Estimated by a model fitted to DFT

ML-estimated HSE06 predicts that a nearest-neighbor pair of interstitial Cl and substitutional Te on the O sublattice in rutile TiO2 (remark: shallow levels aren't counted) has a ε(0/-1) referenced to the valence band edge of 2.86 eV.